Surrogate-model predictions

{"formula": "I4/mcm Cr5B3(001) on Fm-3m LiF(100)", "xc": "estimated r²SCAN+rVV10", "remark": "this method failed a lab check: work of separation", "work of separation [J/m²]": 1.2}
{"formula": "P63/mmc PtSb(10-10) on R32 Ni3Se2(10-11)", "xc": "estimated r²SCAN+rVV10", "work of separation [J/m²]": 0.98}
{"formula": "Ir(001)/VSi₂(0001) interface", "xc": "estimated r²SCAN+rVV10", "remark": "this method has passed no lab check, and failed one on pairs that react", "work of separation [J/m²]": 5.66}
{"formula": "hexagonal Tm(10-10)/hexagonal NiAs(10-11) interface", "xc": "estimated r²SCAN+rVV10", "work of separation [J/m²]": 3.72}
{"formula": "cubic CsBr(110)/orthorhombic BaCeO₃(001) interface", "xc": "estimated r²SCAN+rVV10", "work of separation [J/m²]": 0.68}
{"formula": "orthorhombic SrSn(010)/413 MAX phase AlTi₄N₃(0001) interface", "xc": "estimated r²SCAN+rVV10", "work of separation [J/m²]": 1.83}
{"formula": "hexagonal Ru₇B₃(10-10)/low-BaSi₂O₅(100) interface", "xc": "estimated r²SCAN+rVV10", "remark": "this method failed a lab check: work of separation", "work of separation [J/m²]": 1.31}
{"formula": "Pbam PbZrO3(001) on F-43m InAs(100)", "xc": "estimated r²SCAN+rVV10", "work of separation [J/m²]": 1.11}